Estimates for ideal, clean interfaces

ML-estimated r2SCAN+rVV10 gives the RuO$_2$(101) [P4$_2$/mnm]/LaZn(111) [Pm$\bar{3}$m] interface a work of separation of 5.36 J/m².
ML-estimated r2SCAN+rVV10 predicts that I4mm BaSrTi2O6(100) [perovskite (110)] on Pnma GdScO3(100) has a work of separation of 2.8 J/m².
ML-estimated r2SCAN+rVV10 predicts that Pnma SrCO3(101) on Fm-3m MgS(100) has a work of separation of 0.48 J/m².
ML-estimated r2SCAN+rVV10 predicts that Sc(0001) on WSi2(001) (molybdenum disilicide structure) (remark: this method has passed no lab check, and failed one on pairs that react) has a work of separation of 3.97 J/m².
ML-estimated r2SCAN+rVV10 gives the Pb(111) [Fm$\bar{3}$m]/NbP(001) [I4$_1$md] interface a work of separation of 2.55 J/m².
ML-estimated r2SCAN+rVV10 gives the Th$_2$N$_2$Te(101) [I4/mmm]/TbN(100) [Fm$\bar{3}$m] interface a work of separation of 1.11 J/m².
ML-estimated r2SCAN+rVV10 gives the TaB$_2$(10$\bar{1}$2) [P6/mmm]/PtGeSe(010) [Pca2$_1$] interface (remark: this method failed a lab check: work of separation) a work of separation of 2.16 J/m².
ML-estimated r2SCAN+rVV10 gives the ZnTiO$_3$(10$\bar{1}$4) [R$\bar{3}$]/HfO$_2$(100) [P4$_2$/nmc] interface a work of separation of 1.83 J/m².
ML-estimated r2SCAN+rVV10 gives the KI(110) [Fm$\bar{3}$m]/SrGd$_2$O$_4$(001) [Pnma] interface a work of separation of 0.41 J/m².
ML-estimated r2SCAN+rVV10 gives La(111) on LiF(110) (rock salt structure) (remark: this method failed a lab check: a work of adhesion's change between two substrates) a work of separation of 0.69 J/m².
ML-estimated r2SCAN+rVV10 predicts that the Nb$_3$Te$_4$(10$\bar{1}$0) [P6$_3$/m]/Ti$_3$AlC$_2$(0001) [P6$_3$/mmc] interface has a work of separation of 2.43 J/m².
ML-estimated r2SCAN+rVV10 predicts that Fm-3m LaH2(111) on P-3m1 ZrTe2(0001) has a work of separation of 1.71 J/m².
ML-estimated r2SCAN+rVV10 predicts that Im-3m Cs(111) on F-43m ZnTe(111)A (remark: this method failed a lab check: work of separation) has a work of separation of 1.16 J/m².
ML-estimated r2SCAN+rVV10 predicts that the NiSi$_2$(111) [Fm$\bar{3}$m]/ScGe(010) [Cmcm] interface has a work of separation of 1.97 J/m².
ML-estimated r2SCAN+rVV10 gives the TaNi$_2$(110) [I4/mmm]/PrB$_6$(111) [Pm$\bar{3}$m] interface a work of separation of 3.14 J/m².
ML-estimated r2SCAN+rVV10 predicts that Cu(001)/HfGeO$_4$(112) (remark: this method failed a lab check: a work of adhesion's change between two substrates) has a work of separation of 1.73 J/m².